# Properties predicted by machine learning for possibly hypothetical materials (not first-principles results)

TbSbS4 [I41/acd] / ML-r2SCAN meta-GGA / highest phonon frequency: 412 cm-1
Ga4 Y1 Zn8 [No. 139] / ML-r2SCAN meta-GGA / absorption of a small sphere in water (400 to 700 nm): 7.52 μm²/μm³